Learned estimates of DFT results for known or invented materials:

* In15CoO24 (C2): ML-DFT-HSE06 formation energy -1.6 eV/atom
* CuBSe2 (Pna21), interstitial hydrogen (H_{i}): an ML model of the study of a defect (r2SCAN, against HSE06's band edges) (remark: further charges may be stable) defect's formation energy in mid-gap, under the growth that favours it 1.0 eV